{"compound": "amorphous Al-S-Se (32 at.% S and 26 at.% Se, balance Al)", "method": "ML-r²SCAN+rVV10", "remark": "a learned potential made the glass", "density [g/cm³]": 3.1}
{"compound": "P-3m1 PtSe2(0001) on R-3m AgScO2(01-12)", "method": "ML-r²SCAN+rVV10", "remark": "this method failed a lab check", "work of separation [J/m²]": 0.5}
{"compound": "bilayer Sb2TeSe2", "method": "ML-r²SCAN+rVV10", "remark": "this method failed a lab check", "work of separation [J/m²]": 0.31}
{"compound": "AuMg4IrNi26Ge30NSb", "space_group": "Pm, No. 6", "method": "ML-r²SCAN", "shear modulus [GPa]": 61}